Estimates from a network trained on simulations for known or invented materials

Au2HfSi2 (I4/mmm, no. 139) by ML-r²SCAN => volume 17 Å³/atom
AgCl6Cr (C2, no. 5) by ML-r2SCAN+rVV10 => distance to the next conduction band of its spin 0.2 eV
Sr4La2AgTe3Pt3 (Pc) by ML-r²SCAN => resistivity times mean free path along worst axis 117 ×10⁻¹⁶ Ω m²
Y3Cu8Sb (P3m1) by ML-r²SCAN => least unscreened plasma energy over polarisations 2.1 eV
Ni2Sn(NH3)2(CN)6 (P-1, no. 2) by ML-r2SCAN+SOC => r2SCAN gap with the coupling 2.0 eV
C2CoMnSc (I-4m2, no. 119) by ML-r²SCAN => size of the spin polarisation at Fermi level 6 %
AsCs4N3Zn4 (P4/nmm, no. 129), temperature: 300 K by ML-r²SCAN => four phonon percent of heat carrying phonons scattering 12
GaMgPd4 (C2/m, no. 12) by ML-r²SCAN => rms Fermi velocity 8 ×10⁵ m/s
F5PbRb (Imma, no. 74) by ML-r2SCAN shifted to the HSE06 gap => Abbe number 42
As3CaLa2Rh4 (P-4m2, no. 115) by ML-r²SCAN => cohesive energy 5.0 eV/atom
AlLi2Mg (F-43m, no. 216) by ML-r²SCAN => states at Fermi level with spin-orbit coupling 0.29 per eV per atom
Cs2Pd5S6 (P2_1/c, no. 14) by ML-r²SCAN => predicted least direct gap slope with log volume -0.3 eV